ML estimates for possibly hypothetical materials:

compound & symmetry & system & method & remark & result \\
\hline
niobium oxide arsenate & C2/c & (110) face & ML-r2SCAN & - & E_vac − E_VBM 8.97 eV \\
C₅H₄AgF₃Sb₂O₃S & C2/c & - & ML-HSE06 & - & estimated electronic band gap 3.50 eV \\
Ge₃TiO₈ & Pna2₁ & - & ML-r2SCAN & - & electronic dielectric permittivity ε_el (r2SCAN meta-GGA) 4.47 \\
Ca₆InO₈ & Fm3̄m & - & ML-r²SCAN+rVV10 & - & bulk modulus 107 GPa \\
SnCu₄ & Cmmm & (151) face & ML-r2SCAN & - & WF 4.57 eV \\
Ga₂₄HfSi₅O₄₈ & P2/m & - & ML-r2SCAN & - & electronic dielectric permittivity ε_el (r2SCAN meta-GGA) 3.42 \\
amorphous Si72Al18Y10 oxide & - & - & ML-r²SCAN+rVV10 & a learned potential made the glass & density 2.64 g/cm^3 \\
C6H5N3OS & Pm & - & ML-r2SCAN & - & bulk modulus 11.6 GPa \\